Machine-learning estimates, not calculations

Crystal & Method & Remark & Work of separation [J/m²] \\
\hline
monoclinic TaAs2(10-1)/cubic Li2S(111) & ML-predicted r2SCAN+rVV10 & this method failed a lab check: work of separation & 0.37 \\
cubic ThN(100)/orthorhombic TiGe2(001) & ML-predicted r2SCAN+rVV10 & - & 2.1 \\
tetragonal Mo2B(101)/D022 NbGa3(112) & ML-predicted r2SCAN+rVV10 & - & 3.77 \\
fcc Ni(100)/tetragonal ZnF2(101) & ML-predicted r2SCAN+rVV10 & this method failed a lab check: work of separation & 1.01 \\